Learned estimates of DFT results for known or invented materials (not simulated directly):

We ran ML-r2SCAN+rVV10 on amorphous tantalum oxynitride (TaO1.522N0.652) (remark: a learned potential made the glass) and found that its Young's modulus is 126 GPa.
We ran ML-r2SCAN on calcium monofluorophosphate [No. 14] (at 300 K) and found that its kL (no isotope scattering) is 2.10 W/(m K).
When K4HgCdAsP [No. 160] (temperature: 300) is calculated with ML-r2SCAN, the κL (avg., isotopically pure, 300 K, r2SCAN-BTE) is 0.63 W/(m K).
We ran ML-r2SCAN on Au on BAs(001) and found that its γ_int is 0.62 J/m2.
We ran ML-r2SCAN+rVV10 on the (1 0 0) facet of barium scandium aluminum telluride Ba2ScAlTe5 [No. 36] and found that its surface formation energy is 0.66 J/m2.
When a (10-17)-oriented Zr2PtB3C3Bi surface [No. 146] is calculated with ML-r2SCAN, the surface formation energy is 1.52 J/m2.
When the (010) surface of Co3AlO6 [P-1] is calculated with ML-r2SCAN, the IP is 6.00 eV.
When a-Te0.41Si0.3Sb0.21Se0.08 is calculated with ML-r2SCAN+D3 (remark: a learned potential made the glass), the ΔEf is 0.01 eV/atom.
We ran ML-r2SCAN on the (21-31) facet of tantalum iron boride TaFeB [No. 189] and found that its surface formation energy is 3.47 J/m2.
When SrMo2O4(AsO4)2 [No. 14] is calculated with ML-r2SCAN, the predicted energy band gap is 3.20 eV.
When rock-salt LiF(100) on a hexagonal TaS2(0001) substrate is calculated with ML-r2SCAN+rVV10 (remark: this method failed a lab check), the interfacial work of separation is 0.29 J/m2.
We ran ML-r2SCAN+rVV10 on the cesium gadolinium manganese sulfide CsGdMnS3 [No. 63] and found that its CBM effective mass is 3.7 mₑ.